Estimated by a model fitted to DFT

{"compound": "4H-SiC", "system": "C occupying one Si site with the Co interstitial as its nearest neighbour", "method": "ML-estimated HSE06", "remark": "shallow levels aren't counted", "+1/0 level relative to the VBM [eV]": 2.07}
{"compound": "hexagonal La2O3", "system": "complex of C occupying one La site and substitutional P on the La site at nearest-neighbour separation", "method": "ML-estimated HSE06", "remark": "shallow levels aren't counted", "+1/-1 ionization level above the VBM [eV]": 3.78}
{"compound": "α-Al2O3", "system": "Fe-on-Al substitution adjacent to Zr on the Al sublattice", "method": "ML-HSE06", "remark": "shallow levels aren't counted", "-2/-3 level, VBM-referenced [eV]": 7.88}
{"compound": "monoclinic HfO2", "space_group": "P21/c", "system": "nearest-neighbor pair of an O_i interstitial and potassium replacing a hafnium atom", "method": "ML-estimated HSE06", "remark": "shallow levels aren't counted", "transition level above valence band (-3/-5) [eV]": 3.14}
{"compound": "hexagonal GeO2", "system": "La atom occupying a Ge site paired with an O vacancy", "method": "ML-predicted HSE06", "remark": "shallow levels aren't counted", "+2/+1 ionization level above the VBM [eV]": 0.91}
{"compound": "beta-Si3N4", "space_group": "P63/m", "system": "vacancy of N next to interstitial K", "method": "surrogate HSE06", "remark": "shallow levels aren't counted", "+2/+1 level, VBM-referenced [eV]": 1.91}
{"compound": "wurtzite GaN", "system": "Li at a site normally held by Ga in the first coordination shell of Zr on the Ga sublattice", "method": "ML-predicted HSE06", "remark": "shallow levels aren't counted", "E(0/-1) − E_VBM [eV]": 0.72}
{"compound": "2H-MoS2", "space_group": "P63/mmc", "system": "As on S's site next to N on S's site", "method": "ML-estimated HSE06", "remark": "shallow levels aren't counted", "thermodynamic -1/-2 level above the valence band [eV]": 0.72}
{"compound": "bixbyite Sc2O3", "system": "nearest-neighbor pair of substitutional In on the Sc sublattice and As substituting for Sc", "method": "surrogate HSE06", "remark": "shallow levels aren't counted", "+2/0 level relative to the VBM [eV]": 2.93}
{"compound": "alpha-quartz SiO2", "system": "Ca on Si's site next to F on O's site", "method": "surrogate HSE06", "remark": "shallow levels aren't counted", "ε(+2/+1) above the valence band maximum [eV]": 0.45}
{"compound": "beta-Ga2O3", "space_group": "C2/m", "system": "fluorine substituting for oxygen paired with an extra, interstitial copper atom", "method": "ML-estimated HSE06", "remark": "shallow levels aren't counted", "transition level above valence band (+3/+2) [eV]": 1.46}
{"compound": "anatase TiO2", "space_group": "I41/amd", "system": "In on Ti's site next to O on Ti's site", "method": "ML-predicted HSE06", "remark": "shallow levels aren't counted", "(0/-1) level measured from the valence band maximum [eV]": 1.61}
{"compound": "elemental silicon-I", "system": "Na at an interstitial site next to vanadium at an interstitial site", "method": "ML-estimated HSE", "remark": "shallow levels aren't counted", "transition level above valence band (+2/+1) [eV]": 0.57}
{"compound": "HfZrO4", "space_group": "Pc", "system": "1NN complex of Te substituting for O with the C_O substitutional defect, an ordered alloy", "method": "ML-estimated HSE06", "remark": "shallow levels aren't counted", "transition level above valence band (+8/+6) [eV]": 1.08}
{"compound": "zinc-blende GaAs", "system": "F on As's site next to W on Ga's site", "method": "ML-HSE06", "remark": "shallow levels aren't counted", "E(+1/0) − E_VBM [eV]": 1.04}
{"compound": "monoclinic ZrO2", "space_group": "P21/c", "system": "C on O's site next to interstitial Cu", "method": "ML-estimated HSE06", "remark": "shallow levels aren't counted", "+7/+5 level, VBM-referenced [eV]": 2.27}
{"compound": "zinc-blende BAs", "system": "As occupying one B site and one Sc atom in place of a host B atom on neighbouring sites", "method": "ML-estimated HSE06", "remark": "shallow levels aren't counted", "thermodynamic charge transition level (+1/0) from the valence band [eV]": 1.24}
{"compound": "zinc-blende InP", "system": "N in place of one P atom next to W on the In site", "method": "surrogate HSE06", "remark": "shallow levels aren't counted", "transition level above valence band (+1/0) [eV]": 1.2}
{"compound": "wurtzite BeO", "system": "complex of Ag in place of one Be atom and a H interstitial", "method": "estimated HSE06", "remark": "shallow levels aren't counted", "energy of the +1/0 transition above the valence band top [eV]": 1.62}
{"compound": "MgO", "space_group": "Fm-3m", "system": "substitutional C on the O sublattice paired with a F atom occupying an O site", "method": "ML-predicted HSE06", "remark": "shallow levels aren't counted", "ε(+1/0) − E_V [eV]": 2.98}
{"compound": "wurtzite ZnO", "system": "single K interstitial paired with the Zn vacancy at nearest-neighbour distance", "method": "ML-predicted HSE06", "remark": "shallow levels aren't counted", "thermodynamic +1/0 level above the valence band [eV]": 0.17}
{"compound": "hexagonal BN", "system": "tin-for-boron substitution adjacent to an interstitial vanadium atom", "method": "estimated hybrid DFT (HSE06)", "remark": "shallow levels aren't counted", "(+2/+1) level relative to the valence band maximum [eV]": 1.17}
{"compound": "sinoite (Si2N2O)", "system": "titanium in place of one silicon atom beside lithium on the silicon site", "method": "ML-HSE06", "remark": "shallow levels aren't counted", "ε(+1/0) above the valence band maximum [eV]": 0.64}
{"compound": "germanium", "system": "iron substituting for germanium beside an Au_Ge substitution", "method": "surrogate HSE06", "remark": "shallow levels aren't counted", "0/-1 charge-state transition energy above the VBM [eV]": 0.19}